Rough figures, taken from calculations and perturbed at random.

With exchange and correlation described by approximate HSE06 + SOC, the valence-band edge of AlAs0.875P0.125 above that of In0.375Ga0.625P for the AlAs0.875P0.125/In0.375Ga0.625P heterojunction, pseudomorphic on GaAs(110) is about -0.3 eV.
For the valence-band edge of In0.375Al0.625P above that of In0.0625Al0.9375As of In0.375Al0.625P/In0.0625Al0.9375As on GaAs(001), approximate HSE06 + SOC yields about -0.2 eV.
If you need the valence-band edge of InAs0.3125P0.6875 above that of Hg0.0625Cd0.9375S for the InAs0.3125P0.6875/Hg0.0625Cd0.9375S heterojunction, pseudomorphic on InP(110), approximate HSE06 + SOC gives about 0.9 eV.
If you need the valence-band edge of Cd0.5Mg0.5S0.4375Se0.5625 above that of Hg0.625Cd0.375S for the Cd0.5Mg0.5S0.4375Se0.5625/Hg0.625Cd0.375S heterojunction, pseudomorphic on Zn0.0625Mg0.9375Se(001), approximate HSE06 + SOC gives about -0.61 eV.
In the approximate HSE06 + SOC description of the In0.375Ga0.625As0.4375P0.5625/In0.75Al0.25P heterojunction, pseudomorphic on GaAs(001), the valence-band edge of In0.375Ga0.625As0.4375P0.5625 above that of In0.75Al0.25P is about 0.2 eV.
With approximate HSE06 + SOC, the valence-band edge of CdSe above that of Hg0.3125Mg0.6875Se for the CdSe/Hg0.3125Mg0.6875Se heterojunction, pseudomorphic on ZnTe(001) is about 0.07 eV.
Property: valence-band edge of AlN above that of Al0.625Ga0.375N; system: the AlN/Al0.625Ga0.375N heterojunction, pseudomorphic on GaN(0001) (remark: this method failed a lab check: barrier for holes); approximate HSE06 + SOC value: about -0.05 eV.
When Si0.3125Ge0.59375Sn0.09375/Ge on Si0.5Ge0.5(001) is treated with approximate HSE06 + SOC, the valence-band edge of Si0.3125Ge0.59375Sn0.09375 above that of Ge is about -0.24 eV.
The approximate HSE06 + SOC valence-band edge of ZnSe0.4375Te0.5625 above that of MgS0.1875Se0.8125 for the ZnSe0.4375Te0.5625/MgS0.1875Se0.8125 heterojunction, pseudomorphic on InP(110) is about 1.76 eV.
This section concerns the Al0.875Ga0.125As0.5625P0.4375/In0.625Al0.375P heterojunction, pseudomorphic on GaAs(110), whose valence-band edge of Al0.875Ga0.125As0.5625P0.4375 above that of In0.625Al0.375P in approximate HSE06 + SOC is -0.07 eV.
This section concerns the Al0.875Ga0.125As/Ge0.875Sn0.125 heterojunction, pseudomorphic on Ge(110), whose valence-band edge of Al0.875Ga0.125As above that of Ge0.875Sn0.125 in approximate HSE06 + SOC is -1.49 eV.
Here the valence-band edge of In0.125Al0.875Sb above that of InAs for In0.125Al0.875Sb/InAs on InAs(001) is given by approximate HSE06 + SOC as about 0.51 eV.
